Estimated by a model fitted to DFT

crystal; space group; system; functional; complex binding energy (neutral pair from neutral constituents, positive if bound) [eV]
HfO2; Pca21; Li on Hf's site next to interstitial Na; estimated HSE06; 5.7